Surrogate-model predictions

| formula | method | remark | work of separation [J/m²] |
|---|---|---|---|
| trigonal platinum diselenide (0001)/orthorhombic LaOS(111) stack | estimated r2SCAN+rVV10 | this method failed a lab check: work of separation | 0.5 |